Q: What does ML-r²SCAN give for ZnGe6P2 [No. 8]?
A: The net magnetic moment μ is 0.00 μ_B/atom.

Q: What does ML-r²SCAN give for La3Ga4Sn7 [No. 12]?
A: The stiffness matrix element C13 is 38 GPa.

Task: estimate the ML-HSE06 result for LiLa4CoO8 [Cmmm].
Answer: volume 13 Å^3/atom

Task: estimate the ML-r²SCAN result for Tl3CuBeTe2I2 [C2].
Answer: cohesive energy (E_coh) 2.8 eV/atom